Sn8AlSc7O20 [#57] by ML-r2SCAN+U => strongest infrared line's intensity 3688 km/mol